Surrogate-model predictions

We ran ML-estimated r2SCAN+rVV10 on Pt(100) deposited on Hf(10-11) and found that its work per unit area to separate the interface into two free surfaces is 6.75 J/m².
When Ti(0001) in contact with KBr(110) is calculated with ML-estimated r2SCAN+rVV10 (remark: this method failed a lab check: a work of adhesion's change between two substrates), the reversible work per unit area to separate the interface into two free surfaces is 0.68 J/m².